These calculated values have been blurred a little, so none is exact.

Checked the approximate DFT (r2SCAN) E_bind (N_O^5+ + Ti_Zr^0 → (N_O–Ti_Zr)^5+, > 0 is attractive) for the (N_O + Ti_Zr) complex in monoclinic ZrO2 (remark: N_O–Ti_Zr(+5) may not be converged) and got about 0.8 eV.
We report the approximate hybrid DFT (HSE06) energy barrier for three-dimensional migration for vacancy-assisted diffusion of substitutional F on O sites in rutile TiO2 (3+ charge state) (remark: The guest and the vacancy have formal charges of one sign, so they may repel, and be kept together only by the definition) as about 1.6 eV.
Modelling Pt migration by the vacancy mechanism in Ni (Fm-3m, fcc, on Ni's site, paired with a vacancy of Ni) with approximate DFT (r2SCAN), one finds that the diffusivity activation energy EA is about 2.97 eV.
Using approximate hybrid DFT (HSE06), we find that the E_bind (neutral defects, > 0 is attractive) for N on O's site next to a vacancy of Mg in MgO (Fm-3m) (remark: N_O–v_Mg can rearrange into a lower defect) is about 2.22 eV.
Approximate r2SCAN (VASP, unrelaxed, k points: 6) puts the n-SBH change for the S dopant occupying Si site 3 in plane 1 of an amorphous Ti0.50Si0.50 contact to Si (6 Ti and 2 Si nearest neighbors, sample 11) at 0.0 eV.
In the approximate r2SCAN+rVV10 description of Pb(111) on MoN(10−11) (δ-MoN structure), the interfacial work of separation is 1.85 J m⁻².
If you need the energy barrier for three-dimensional migration for migration of the Sb interstitial in zinc-blende ZnSe (3+ charge state), approximate DFT (r2SCAN) gives 0.04 eV.
If approximate DFT (r2SCAN) is used for substitutional Mn on the Al or Ga site at the AlN/GaN(0001) heterointerface (2.85 × 10¹⁴ atoms per square centimeter) (remark: a nearly equal site gives another shift), the resulting interface segregation energy with respect to a bulk-like site in GaN is 0.1 eV.
